{"compound": "RbY₃Ga₂Se₆", "space_group": "No. 2", "method": "ML-r²SCAN+rVV10", "predicted smallest direct band-gap energy Eg,dir [eV]": 1.68}
{"compound": "tetragonal Nb₂₁S₈(100) deposited on SnF₂(100) [P2₁2₁2₁]", "method": "ML-r²SCAN+rVV10", "potential step due to the interface dipole [eV]": -0.19}
{"compound": "LaScSe₃", "space_group": "No. 12", "method": "ML-r²SCAN + SOC", "r2SCAN-calculated gap including spin-orbit effects [eV]": 0.66}
{"compound": "C₃H₉N₃Se₃", "space_group": "No. 2", "method": "ML-r²SCAN+rVV10", "band gap pressure coefficient [meV/GPa]": -89}
{"compound": "K2Rb2Ge6Te9Se", "space_group": "P2/m", "method": "ML-r2SCAN meta-GGA", "Young modulus [GPa]": 20.2}
{"compound": "LiMg₄Os₂H₁₃(101̄1) surface", "space_group": "No. 194", "method": "ML-r2SCAN meta-GGA", "predicted surface gap [eV]": 2.49}
{"compound": "TlBrO₄", "space_group": "No. 62", "method": "ML-r2SCAN meta-GGA", "phonon free energy Fph(50 K) [meV per atom]": 58.2}
{"compound": "Ag₂CuF₄", "space_group": "No. 62", "method": "ML-r²SCAN + SOC", "r2SCAN-calculated gap including spin-orbit effects [eV]": 1.00}
{"compound": "La₃Pt₃Te₄", "space_group": "No. 220", "method": "ML-r²SCAN+rVV10", "heat capacity per unit mass at constant volume and 298 K [kJ/(kg K)]": 0.161}
{"compound": "V₆SiN₃", "space_group": "No. 11", "method": "ML-r2SCAN meta-GGA", "interband ε2 at 3 eV": 15.4}
{"compound": "KNaZr₂O₅", "space_group": "No. 4", "system": "at 300 kelvin", "method": "ML-r2SCAN meta-GGA", "lattice component of thermal diffusivity [mm²/s]": 0.91}
{"compound": "Ba₄Ac₂Si₃Pd₃O₁₈", "space_group": "No. 60", "method": "ML-r2SCAN meta-GGA", "highest longitudinal-optic mode frequency at the Brillouin zone centre [cm⁻¹]": 1030}